Machine-learning estimates, not calculations

Within ML-r2SCAN+rVV10, ZnF2(110) [P42/mnm] deposited on Rb2CaH4(001) [I4/mmm] is found to have a work of separation of 0.39 J/m².
Within ML-r2SCAN+rVV10, ZrTe2(0001) [P-3m1] deposited on MoP(10-11) [P-6m2] is found to have a work of separation of 1.09 J/m².
Within ML-r2SCAN+rVV10, P63/mmc MnAs(10-10) on Cmcm ZrSi(010) is found to have a work of separation of 1.76 J/m².
YPt3(100) [Pm-3m] deposited on PbS(100) [Fm-3m] was studied in ML-r2SCAN+rVV10 (remark: this method failed a lab check: work of separation), where its work of separation equals 2.1 J/m².
Zr3Te(100) [I-4] deposited on CoAl2O4(100) [Fd-3m] was studied in ML-r2SCAN+rVV10 (remark: this method failed a lab check: work of separation), where its work of separation equals 2.99 J/m².
Within ML-r2SCAN+rVV10, VRh3(100) [Pm-3m] deposited on CdS(100) [F-43m] (remark: this method failed a lab check: work of separation) is found to have a work of separation of 2.89 J/m².
Within ML-r2SCAN+rVV10, CoSn2(100) [I4/mcm] deposited on Ta(111) [Im-3m] is found to have a work of separation of 3.67 J/m².
Within ML-r2SCAN+rVV10, P42/mnm RuO2(100) on F-43m TaRuSb(110) (remark: this method failed a lab check: work of separation) is found to have a work of separation of 3.41 J/m².
Within ML-r2SCAN+rVV10, MgAu(110) [Pm-3m] deposited on CdAs2(100) [I4122] (remark: this method failed a lab check: work of separation) is found to have a work of separation of 1.06 J/m².
Within ML-r2SCAN+rVV10, W(110) [Im-3m] deposited on TaTe2(20-1) [C2/m] is found to have a work of separation of 1.61 J/m².
PrCd(110) [Pm-3m] deposited on Co2AlSi2(01-11) [P-3m1] was studied in ML-r2SCAN+rVV10, where its work of separation equals 2.56 J/m².
PrCd(111) [Pm-3m] deposited on BiOBr(001) [P4/nmm] was studied in ML-r2SCAN+rVV10 (remark: this method failed a lab check: work of separation), where its work of separation equals 1.11 J/m².
Within ML-r2SCAN+rVV10, Nb(111) [Im-3m] deposited on TiSe2(0001) [P-3m1] is found to have a work of separation of 2.29 J/m².
Within ML-r2SCAN+rVV10, PtAl(110) [P213] deposited on CsCuO(100) [Cmcm] (remark: this method failed a lab check: work of separation) is found to have a work of separation of 1.07 J/m².
R3m NiS(11-20) on C2/c SrGeO3(11-1) was studied in ML-r2SCAN+rVV10 (remark: this method failed a lab check: work of separation), where its work of separation equals 0.51 J/m².
Within ML-r2SCAN+rVV10, the Ir(001)–CaWO4(112) interface (remark: this method failed a lab check: a work of adhesion's change between two substrates) is found to have a work of separation of 0.99 J/m².